In place of calculations or measurements, all entries below give a machine-learned model's estimate of what the named method would yield. Some random noise has been added.

We consider the cadmium(0001)/B-terminated ditantalum boride (001) (CuAl2 structure) junction incorporating 11.0 Cl atoms per square nanometre (remark: not checked against measurements), for which the estimated r²SCAN relaxed work of separation is about 0.2 J m⁻².
The estimated r²SCAN+rVV10 data give the film-substrate work of separation (including relaxation, with the impurity remaining on the surface where it is more stable) for the indium(101)/yttrium orthoaluminate (100) (orthorhombic perovskite structure) interface after the addition of an amount of P equivalent to 0.45 ML (remark: this method failed a lab check: a work of adhesion's change between two substrates) as 1.00 J m⁻².
The short answer is that the estimated r²SCAN energy of segregation (dopant at the optimal interface site minus dopant in the semiconductor) for one Cl atom in an interstitial position placed at the nickel monophosphide-on-silicon(110) interface (remark: an idealized interface) is -1.68 eV.
Turning to substitutional molybdenum paired with the zirconium interstitial in diamond-cubic Ge (Fd-3m), the estimated HSE06 E_b (positive = bound) for neutral pair from neutral constituents amounts to 2.1 eV.
Our estimated HSE06 estimate of the pairing energy (neutral defects, positive = bound) for a defect pair of Cl substituting for O and Se substituting for O in cubic scandium sesquioxide (Ia$\bar{3}$) is about 0.1 eV.
In estimated HSE06, the pairing energy (positive if bound) for neutral defects associated with sodium replacing aluminum neighboring an aluminum-site vacancy in AlAs is 1.40 eV.
In estimated HSE06, the vacancy-dopant cluster binding energy (amount by which the neutral cluster lies below all its isolated neutral parts) associated with the vacancy-dopant cluster SnN2V in diamond-cubic Ge is 3.9 eV.
For the interface between tantalum(110) and Ti-terminated pentatitanium trisilicide (0001) (Mn5Si3 structure) containing 1/3 ML of Cr (remark: not checked against measurements), the interfacial work of separation (both surfaces relaxed, impurity retained by the one that binds it more strongly) expected from estimated r²SCAN is about 3.73 J m⁻².
At the estimated r²SCAN level, the segregation energy (energy change on moving the dopant from inside the semiconductor to its most stable interface site) for a single Zr interstitial placed at the lanthanum monogermanide-on-silicon(111) interface (remark: an idealized interface) is -1.48 eV.
The estimated HSE06 prediction for the binding energy of the complex for neutral defects (positive means attraction) of the Zn<sub>i</sub>-Br<sub>C</sub> associate in 3C-SiC (F-43m, #216) is -0.24 eV.
Entry for a complex of one vacancy and three In on adjoining lattice sites in α-germanium with an interstitial Ag atom attached (remark: all defects neutral): estimated HSE06 stepwise interstitial binding energy = about 2.02 eV.
We consider substitutional fluorine on the oxygen site adjacent to substitutional boron on the yttrium site (FO–BY) in cubic Y2O3, for which the estimated HSE06 Eb for neutral pair from neutral constituents (positive = bound) is 1.3 eV.
Within the estimated r²SCAN approximation, the minimum segregation energy (interface minus semiconductor interior, at the most favourable site) for an interstitial Cu atom at the interface of silicon(111) with an overlayer of Y5Ge3 (remark: an idealized interface) takes the value -2.1 eV.
For a B vacancy next to interstitial Hf in h-boron nitride, the estimated HSE06 binding energy (positive if they attract) (between neutral defects) is about 10.6 eV.
For yttrium diboride (10-11) (aluminium diboride structure) coated with beryllium(0001), with C at a coverage of 0.56 ML at the boundary (remark: this method has passed no lab check, and failed one on pairs that react), we find the estimated r²SCAN+rVV10 impurity-modified work of separation to be 2.5 J m⁻².
Going by estimated r²SCAN, the solute segregation energy (energy with the dopant at its preferred interface site less that with it in the semiconductor) for the zirconium digermanide (C49)/germanium(111) interface with a substitutional Se atom (remark: an idealized interface) should be -3.0 eV.
The relaxed adhesion energy (work per area to split the interface, minimized over which surface keeps the impurity) that estimated r²SCAN assigns to titanium dioxide (110) (rutile structure) coated with silver(111), with F at a coverage of 0.44 ML at the boundary (remark: not checked against measurements) is 1.6 J m⁻².
